- Ge1 Hg2 Te4 (space group I-4): ML-r²SCAN+rVV10 compression modulus 31.9 GPa